# Approximate values from a learned model for materials that may not exist (not simulated directly)

| Compound | Space group | Theory | Remark | Highest-frequency Γ mode without LO–TO splitting [cm^-1] |
|---|---|---|---|---|
| RbNa₃Li₁₂Ge₄O₁₆ | I4/m | ML-r2SCAN | without LO-TO splitting | 809 |
| Ba₃CaMg₄F₁₆ | Cm | ML-r2SCAN | without LO-TO splitting | 542 |
| K₂Hf₃Cl₆(Cl₂) | P1̄ | ML-HSE06 | without LO-TO splitting | 306 |
| GePt | P4₂/mnm | ML-r2SCAN+rVV10 | without LO-TO splitting | 238 |
| Zn₂Ni₂OTe₃ | P4̄m2 | ML-r2SCAN | without LO-TO splitting | 412 |
| NaAsF6 | R-3 | ML-r2SCAN+rVV10 | without LO-TO splitting | 693 |
| Li3Np2Ag3O8 | Cm | ML-r2SCAN | without LO-TO splitting | 680 |
| Mg₆ZnVO₈ | Pmn2₁ | ML-r2SCAN+U | without LO-TO splitting | 613 |